This document contains no calculations or measurements, only machine-learned estimates of what each named method would give. Some random noise has been added.

System: Zn at an interstitial site at the interface between Ni3Ge and Si(110) (remark: an idealized interface); functional: ML-predicted r2SCAN; bulk-to-interface transfer energy (dopant energy at the best interface site minus that in the semiconductor): about -2.45 eV.
System: Sn substituting for Ge and the Ag-on-Si substitution side by side in SiGe; functional: ML-predicted HSE06; pair binding energy (neutral charge states, negative if unbound): 0.08 eV.
ML-predicted r2SCAN | the interface between K(110) and YB6(111) (calcium hexaboride structure) containing S impurities at 1.2e15 cm⁻² (remark: not checked against measurements) | separation energy per unit area (after relaxation, impurity kept on the side that minimizes the energy) | about 0.7 J/m²
We report the ML-predicted HSE06 complex binding energy (sum of the two neutral formation energies minus that of the neutral pair) for the Co-on-Si substitution and a single O interstitial side by side in silicon as 0.1 eV.
Q: What is the ML-predicted HSE06 pair binding strength (energy by which the neutral pair lies below its separate neutral constituents) for Al occupying one Si site adjacent to a single Al atom replacing Si in silicon? A: about -0.2 eV.
[ML-predicted r2SCAN] The work of adhesion (energy per area to part the interface into relaxed surfaces, leaving the impurity where the energy is lower) for a film of Cd(0001) on rock salt-type CaO(110) with 3/4 ML of F at the interface (remark: not checked against measurements) is 2.5 J/m².
The value we adopt for the ML-predicted r2SCAN work of separation (relaxed, with the impurity staying on whichever surface gives the lower energy) of Cu(111) deposited over Ti at an areal density of 1.9 nm^-2 on B-ended aluminium diboride-type MgB2(10-14) (remark: not checked against measurements) is 2.13 J/m2.
ML-predicted r2SCAN | substitutional Mg at the plane of contact between TiPt3 and Si(001) (remark: an idealized interface) | segregation energy per dopant atom | -2.0 eV
The entry for one Cr atom in an interstitial position as a nearest neighbour of the In_Si substitutional defect in 4H-SiC records the ML-predicted HSE06 neutral-pair binding energy as 2.3 eV.
